Machine-learning estimates, not calculations

## ferroelectric orthorhombic HfO2, Fe-on-Hf substitution directly beside the Si-on-Hf substitution
ML-estimated HSE06 results
binding energy (positive if they attract) (Fe_Hf(-2) + Si_Hf(-1) → Fe_Hf–Si_Hf(-3)): 0.06 eV